{"formula": "amorphous Hf25.1Al14.1O39.5N21.3", "xc": "ML-r2SCAN+rVV10", "remark": "a learned potential made the glass", "elastic modulus (E) [GPa]": 166}
{"formula": "amorphous Sr37.6Si8.3O54.1", "xc": "ML-r2SCAN+rVV10", "remark": "a learned potential made the glass", "elastic modulus (E) [GPa]": 57}
{"formula": "amorphous tin indium hafnium gallium oxide (Sn0.55In0.22Hf0.15Ga0.08O1.85)", "xc": "ML-r2SCAN+rVV10", "remark": "a learned potential made the glass", "elastic modulus (E) [GPa]": 127}
{"formula": "amorphous Hf19.7Si13Al6.7O30.9N29.7", "xc": "ML-r2SCAN+rVV10", "remark": "a learned potential made the glass", "elastic modulus (E) [GPa]": 161}